These calculated values have been blurred a little, so none is exact

According to approximate HSE06, Al on Zr's site next to Ti on Hf's site in HfZrO4 (space group Pc) (an ordered alloy) (remark: the host may rearrange around Al_Zr–Ti_Hf(+1)) has a complex binding energy, Al_Zr(0) + Ti_Hf(+1) → Al_Zr–Ti_Hf(+1) of 0.26 eV.